Machine-learning estimates, not calculations

Calculations on N on Sb's site next to Te on Sb's site in zinc-blende GaSb with surrogate HSE06 yield a charge-conserving binding energy for N_Sb(0) + Te_Sb(+1) → N_Sb–Te_Sb(+1) of 0.08 eV.
With estimated HSE06, we obtain for a K atom occupying a Ga site paired with a Ga vacancy in zinc-blende GaAs (space group F-43m) a complex binding energy for total charge -2 of 1.24 eV.
Calculations on the Li_Zr-Ni_i pair in monoclinic ZrO2 with ML-estimated HSE06 yield a defect-pair binding energy for Li_Zr(-1) + Ni_i(+2) → Li_Zr–Ni_i(+1) of 1.98 eV.
With ML-predicted HSE06, we obtain for the Al_Si-Mg_Si complex in HfSiO4 (space group I41/amd) an energy lowering upon pairing, Al_Si(-1) + Mg_Si(+1) → Al_Si–Mg_Si(0) of 0.78 eV.
With ML-estimated HSE06, we obtain for a complex of the Sb-on-In substitution and the Mo-on-In substitution at nearest-neighbour separation in bixbyite In2O3 a binding energy for Mo_In(+1) + Sb_In(+2) + e⁻ → Mo_In–Sb_In(+2) of -0.39 eV.
With ML-HSE06, we obtain for interstitial sodium paired with an extra, interstitial nickel atom in germanium a binding energy of the complex formed via Na_i(+1) + Ni_i(0) → Na_i–Ni_i(+1) of 0.09 eV.
Calculations on an extra, interstitial H atom beside S at a C site in 3C-SiC (space group F-43m) with estimated HSE06 yield an equilibrium binding energy at the conduction band's bottom of 1.44 eV.
Calculations on interstitial vanadium neighboring a titanium substitutional on gallium in β-Ga2O3 (space group C2/m, no. 12) with estimated HSE06 yield a binding energy for EF at midgap (positive if bound) of -0.82 eV.
Calculations on the Na_Zn-Cu_i pair in zincite (ZnO) with ML-predicted HSE06 yield an energy lowering upon pairing, Na_Zn(-1) + Cu_i(+2) → Na_Zn–Cu_i(+1) of 1.43 eV.
Calculations on the Sr_Hf-Cr_i complex in monoclinic HfO2 with surrogate HSE06 yield a binding energy (positive if they attract) (Sr_Hf(0) + Cr_i(+3) → Sr_Hf–Cr_i(+3)) of 1.17 eV.
Calculations on Sr at a site normally held by Ga and the As_Ga substitutional defect side by side in alpha-GaN with estimated HSE06 yield a binding energy (positive if they attract) (As_Ga(+2) + Sr_Ga(-1) → As_Ga–Sr_Ga(+1)) of 1.23 eV.
With ML-predicted HSE06, we obtain for chlorine substituting for sulfur next to an oxygen atom occupying a sulfur site in bulk 2H-MoS2 a binding energy evaluated at the conduction band's bottom of 0.17 eV.
With estimated HSE06, we obtain for the N_O-Ta_La pair in hexagonal La2O3 a defect-pair binding energy for N_O(+1) + Ta_La(+2) → N_O–Ta_La(+3) of 0.57 eV.
With ML-predicted HSE06, we obtain for F on C's site next to P on C's site in diamond a binding energy for F_C(0) + P_C(+1) → F_C–P_C(+1) of 1.8 eV.
With surrogate HSE06, we obtain for zinc replacing an aluminum atom paired with interstitial nickel in alpha-Al2O3 (space group R-3c) a complex binding energy for total charge +1 of 1.28 eV.
Calculations on the Co interstitial in the first coordination shell of substitutional P on the Si site in diamond cubic Si (space group Fd-3m) with ML-HSE06 yield an association energy for P_Si(+1) + Co_i(0) → P_Si–Co_i(+1) of -0.05 eV.
With estimated HSE06, we obtain for the 1NN complex of Ga at a site normally held by Zr with the Be_i defect in ZrSiO4 (space group I41/amd) a stabilization energy of the pair in Ga_Zr(-1) + Be_i(0) → Ga_Zr–Be_i(-1) of 1.41 eV.
Calculations on the Li_Al-Fe_i complex in wurtzite AlN (space group P63mc) with ML-estimated HSE06 yield a E_B (neutral) of 5.17 eV.
With surrogate HSE06, we obtain for a complex of an interstitial Cr atom and interstitial Cl at nearest-neighbour separation in anatase TiO2 a binding energy (positive if they attract) (Fermi level at the conduction band's bottom) of 0.49 eV.
With ML-estimated HSE06, we obtain for a nearest-neighbor pair of Ga replacing a F atom and a B atom occupying a Ca site in alpha-CaF2 a pair binding energy at total charge +1 of 2.83 eV.
With ML-estimated HSE06, we obtain for a Li atom occupying a Si site next to a Na_i interstitial in low quartz (SiO2) a charge-conserving binding energy for Li_Si(-2) + Na_i(+1) → Li_Si–Na_i(-1) of 3.13 eV.
With ML-estimated HSE06, we obtain for the Cl interstitial directly beside a single Ni interstitial in tungstenite (WS2) (space group P63/mmc) a complex binding energy with E_F at mid-gap of 0.3 eV.
With surrogate HSE06, we obtain for a nearest-neighbor pair of a missing O atom and Li replacing an Y atom in cubic Y2O3 (space group Ia-3) a binding energy, neutral complex from neutral partners of 6.93 eV.
With surrogate HSE06, we obtain for Sc at a site normally held by Zr and the Te_O substitutional defect on neighbouring sites in Hf0.5Zr0.5O2 in hafnia's polar orthorhombic form, with Hf and Zr in alternate (001) planes a complex binding energy, Sc_Zr(-1) + Te_O(+6) → Sc_Zr–Te_O(+5) of 1.83 eV.
Calculations on one H atom in an interstitial position in the first coordination shell of the Li-on-La substitution in rhombohedral perovskite LaAlO3 with ML-HSE06 yield an energy gain upon Li_La(0) + H_i(+1) → Li_La–H_i(+1) of 1.1 eV.
Calculations on the 1NN complex of Cl substituting for N with a single Si atom replacing B in h-BN (space group P63/mmc) with ML-estimated HSE06 yield an energy released by the reaction Cl_N(+1) + Si_B(0) → Cl_N–Si_B(+1) of 3.11 eV.
With ML-HSE06, we obtain for the La_Mg-H_i complex in rock-salt MgO a binding energy evaluated at the conduction band's bottom of 0.92 eV.
With ML-predicted HSE06, we obtain for the Br_O-Cr_i complex in quartz-type GeO2 an association energy for Br_O(0) + Cr_i(-1) → Br_O–Cr_i(-1) of 0.89 eV.